Machine-learning estimates, not calculations

Within ML-HSE06, a nearest-neighbor pair of substitutional P on the Ge sublattice and Cl in place of one O atom in quartz-type GeO2 is found to have an equilibrium binding energy at the host's own trapped hole's level of -1 eV.

Within ML-predicted HSE06, the 1NN complex of S on the C sublattice with the B-on-Si substitution in 3C-SiC is found to have a binding energy in the neutral charge state of 3.93 eV.

Within estimated HSE06, the nearest-neighbour pair of a vacancy left by a missing O atom and the Mg_Zr substitutional defect in HfZrO4 (Pc) (an ordered alloy) is found to have a complex binding energy, Mg_Zr(-2) + v_O(-2) → Mg_Zr–v_O(-4) of -0.47 eV.

The V_Hf defect with the Ge_Hf substitutional defect as its nearest neighbour in hafnon, HfSiO4 was studied in surrogate HSE06 (remark: shallow levels aren't counted), where its +2/+1 level relative to the VBM equals 0.37 eV.

The La vacancy as a nearest neighbour of the Lu_La substitutional defect in hexagonal La2O3 (P-3m1) was studied in ML-predicted HSE06, where its complex binding energy for total charge -1 equals 0.4 eV.

As on Al's site next to Si on Al's site in α-Al2O3 was studied in ML-predicted HSE06, where its binding energy of the +3 complex equals -0.8 eV.

Within ML-HSE06, a single F interstitial immediately neighbouring a single H interstitial in zinc-blende ZnS (F-43m) is found to have a binding energy associated with F_i(-1) + H_i(+1) → F_i–H_i(0) of 1.14 eV.

Within ML-HSE06, a vacancy of N next to interstitial Mn in Si2N2O (Cmc21) is found to have a fixed-charge binding energy (q = 0) of 3.53 eV.